Crystal; Symmetry; Method; Root-mean-square Fermi velocity [×10⁵ m/s]
bismuth molybdenum oxide BiMoO4; Cmcm; ML-r²SCAN+U; 5.86
Ru2V3Ni; R-3m; ML-r2SCAN; 2.35
Zr2Ta3Ti9Pt4C6; Pmmm; ML-r2SCAN; 2.85
Mg2RhAu5 intermetallic; Pbam; ML-r2SCAN; 6.97
Zr2Ni3Ga5 intermetallic; Ibam; ML-r2SCAN; 3.45
Sn8As3Te3S; P-6m2; ML-r²SCAN+rVV10; 6.38
Sc4Ag2ZnHf; R-3m; ML-r2SCAN; 2.84
Ag5Mg4Zr intermetallic; P4/mmm; ML-r2SCAN; 8.4
Ba3RuMg2 intermetallic; Cmmm; ML-r2SCAN; 3.60
Ca3Ni2YIn3 intermetallic; P-62m; ML-r2SCAN; 4.26
Y2Cu7Al intermetallic; P-4m2; ML-r2SCAN; 5.89
Ca4SbSnAs2; Amm2; ML-r²SCAN+rVV10; 5.76